Estimated by a model fitted to DFT

| formula | case | theory | binding energy (positive if they attract) (Li_i(+1) + Ni_i(0) → Li_i–Ni_i(+1)) [eV] |
|---|---|---|---|
| Si | Ni-Li pair (Ni_i–Li_i) | estimated DFT-HSE06 | 0.08 |